Estimated by a model fitted to DFT

{"formula": "β-Ga2O3", "sg": "C2/m", "case": "nearest-neighbor pair of an O interstitial and an extra, interstitial K atom", "xc": "ML-HSE06", "binding energy of the neutral pair [eV]": 1.54}
{"formula": "bixbyite Y2O3", "case": "substitutional Zn on the Y site adjacent to an empty O lattice site", "xc": "estimated HSE06", "binding energy with pair and constituents neutral [eV]": 4.13}
{"formula": "wurtzite ZnO", "case": "Zr_Zn-H_i pair", "xc": "ML-predicted HSE06", "charge-conserving binding energy for Zr_Zn(+2) + H_i(+1) → Zr_Zn–H_i(+3) [eV]": -0.9}
{"formula": "zinc-blende GaAs", "case": "Li_Ga-Zn_Ga complex", "xc": "ML-estimated HSE06", "neutral complex dissociation energy [eV]": 0.22}
{"formula": "θ-Al2O3", "case": "interstitial Co next to interstitial Mn", "xc": "surrogate HSE06", "binding energy for Co_i(+1) + Mn_i(+1) → Co_i–Mn_i(+2) [eV]": -0.14}
{"formula": "monoclinic HfO2", "case": "first-neighbour pair formed by Cu at an interstitial site and a single Nb atom replacing Hf", "xc": "ML-predicted HSE06", "binding energy (positive if they attract) (between neutral defects) [eV]": 1.23}
{"formula": "α-quartz SiO2", "sg": "P3221", "case": "Na-on-Si substitution in the first coordination shell of a single Zn atom replacing Si", "xc": "ML-estimated HSE06", "complex binding energy, Na_Si(-3) + Zn_Si(-2) → Na_Si–Zn_Si(-5) [eV]": -2.8}
{"formula": "diamond", "case": "Bi_C-Si_C complex", "xc": "ML-HSE06", "binding energy (positive if they attract) (Fermi level at the conduction band's bottom) [eV]": -1.03}
{"formula": "m-ZrO2", "case": "substitutional P on the Zr site as a nearest neighbour of an extra F atom between lattice sites", "xc": "surrogate HSE06", "energy released by the reaction P_Zr(+1) + F_i(-1) → P_Zr–F_i(0) [eV]": 0.86}
{"formula": "wurtzite GaN", "sg": "P63mc", "case": "Be-on-Ga substitution and the Na-on-Ga substitution on neighbouring sites", "xc": "ML-estimated HSE06", "energy lowering upon pairing, Be_Ga(-1) + Na_Ga(0) → Be_Ga–Na_Ga(-1) [eV]": 0.69}
{"formula": "tetragonal SrTiO3", "case": "interstitial Fe and W substituting for Sr side by side", "xc": "ML-HSE06", "binding energy (positive if they attract) (between neutral defects) [eV]": 0.92}
{"formula": "zinc-blende AlAs", "case": "nearest-neighbor pair of zinc replacing an aluminum atom and fluorine substituting for arsenic", "xc": "ML-HSE06", "binding energy of the neutral pair [eV]": 1.86}
{"formula": "CuAu-I ordered InGaAs2", "case": "N at an interstitial site adjacent to a single Si atom replacing In, an ordered alloy", "xc": "ML-predicted HSE06", "pair binding energy for a Fermi level at the conduction band's bottom [eV]": 1.06}
{"formula": "rutile SnO2", "case": "nearest-neighbor pair of Sc replacing a Sn atom and In at a Sn site", "xc": "ML-predicted HSE06", "binding energy (positive if they attract) (In_Sn(-1) + Sc_Sn(0) → In_Sn–Sc_Sn(-1)) [eV]": 0.33}
{"formula": "h-BN", "sg": "P63/mmc", "case": "vacancy on the B sublattice next to Sc at a site normally held by B", "xc": "surrogate HSE06", "stabilization energy of the pair in Sc_B(+1) + v_B(0) → Sc_B–v_B(+1) [eV]": 3.89}
{"formula": "wurtzite AlN", "case": "complex of Ti replacing an Al atom and a Co_i interstitial", "xc": "surrogate HSE06", "association energy for Ti_Al(0) + Co_i(+1) → Ti_Al–Co_i(+1) [eV]": 0.48}
{"formula": "HfZrO4", "sg": "Pc", "case": "complex of an interstitial Li atom and substitutional Cd on the Zr site at nearest-neighbour separation, an ordered alloy", "xc": "estimated HSE06", "binding energy for Cd_Zr(-1) + Li_i(+1) → Cd_Zr–Li_i(0) [eV]": 0.54}
{"formula": "β-Si3N4", "sg": "P63/m", "case": "vacant N site and the K_i defect side by side", "xc": "ML-estimated HSE06", "complex binding energy with E_F at the conduction band's bottom [eV]": 1.9}
{"formula": "zircon-type HfSiO4", "case": "niobium in place of one silicon atom beside indium on the hafnium site", "xc": "ML-predicted HSE06", "binding energy in the neutral charge state [eV]": 4.75}
{"formula": "sinoite (Si2N2O)", "case": "complex of a K interstitial and a Na atom at an interstitial site", "xc": "estimated HSE06", "binding energy (Fermi level at mid-gap) [eV]": -0.56}
{"formula": "silicon", "case": "Ni_i-O_i pair", "xc": "ML-estimated HSE06", "binding energy (positive if they attract) (Ni_i(0) + O_i(0) → Ni_i–O_i(0)) [eV]": 0.36}
{"formula": "crystalline InGaZnO4, with Ga and Zn ordered in rows", "case": "Zr on Ga's site next to interstitial F", "xc": "ML-estimated HSE06", "binding energy (positive if they attract) (Fermi level at the conduction band's bottom) [eV]": 0.81}
{"formula": "zinc-blende ZnS", "sg": "F-43m", "case": "Al_Zn-Fe_i complex", "xc": "ML-predicted HSE06", "energy released by the reaction Al_Zn(+1) + Fe_i(0) → Al_Zn–Fe_i(+1) [eV]": 0.11}
{"formula": "MgO", "sg": "Fm-3m", "case": "complex of I at an O site and Sn in place of one Mg atom", "xc": "ML-predicted HSE06", "binding energy in the neutral charge state [eV]": 1.17}